Estimates from a network trained on simulations for materials that may not exist

glassy Zn-Si-W-Mg-O (cation ratio Zn:Si:W:Mg = 63:18:13:6); ML-r²SCAN with HSE06's shift (remark: a learned potential made the glass; this method failed a lab check); predicted Tauc gap energy ET: 3.91 eV
Ca2In3Sn3(001) surface (Pmmm); ML-r²SCAN; work function: 3.75 eV
Cs2V4S9(001) surface (I-42d); ML-r²SCAN; ionization energy: 3.83 eV
Rb4AgBr5 (I4); ML-HSE06; predicted energy band gap: 4.20 eV
ZnWS4 (I-4); ML-r²SCAN; high-frequency dielectric constant ε∞ (r2SCAN): 6.03
AgNbO3/BiGa0.25Al0.75O3 on a (001) KTa0.75Sb0.25O3 substrate; an ML model of a dielectric-dependent hybrid with spin–orbit coupling (remark: this method failed a lab check); CBO (second layer − the first layer): 0.47 eV
SrAu2O4 (I4_1/a), neutral oxygen vacancy defect, O-rich; ML-r²SCAN+U; formation energy E_f: 2.52 eV
glassy Si0.61Sr0.27Al0.12O1.67; ML-r²SCAN (remark: a learned potential made the glass); energy of formation: -3.08 eV atom⁻¹
MgZnPN3 (R3c); ML-r²SCANh; predicted energy band gap: 4.19 eV
NaTaO3 (Cmcm), Na migration by the vacancy mechanism, charge: 1, path: the easiest; ML-HSE06 on a learned potential's paths; diffusion energy barrier: 1.25 eV
KTaO3/La0.5Bi0.5Al0.25Sc0.75O3 on a (001) GdScO3 substrate; an ML model of a dielectric-dependent hybrid with spin–orbit coupling (remark: this method failed a lab check); VBO (first layer − the second layer): -0.99 eV
ZrScNiIr (Ima2); ML-r²SCAN; plasma energy: 3.68 eV